At the ML-r2SCAN level, Cs3Sb(O2)4 [Pmc2_1, orthorhombic] (at 300 K) shows an isotopically pure lattice thermal conductivity of 0.59 W/(m K).